Machine-learning estimates, not calculations

Compound	Functional	Remark	Ideal work of separation (W_sep) [J/m2]
P63/m Nb3Se4(10-10) on Pm-3m FeCo(110)	ML-predicted r²SCAN+rVV10	-	2
TiAlN2 (001) [rock salt (100)]/YCo5 (10-10)	ML-predicted r²SCAN+rVV10	-	3.4
Pd7Se2 (001)/MoP2 (021)	ML-predicted r²SCAN+rVV10	-	2.4
Gd2O3 (110)/YScO3 (100)	ML-predicted r²SCAN+rVV10	-	2
Fm-3m Rh(111) on P-3m1 Nd2O3(01-11)	ML-predicted r²SCAN+rVV10	this method failed a lab check: work of separation	1.7
tetragonal ZrO2 (101)/SrF2 (111)	ML-predicted r²SCAN+rVV10	-	0.9
P6/mmm SrPd5(10-10) on Fm-3m TaC(100)	ML-predicted r²SCAN+rVV10	-	2.6
Zn (0001)/Ni2Ge (100)	ML-predicted r²SCAN+rVV10	-	2.3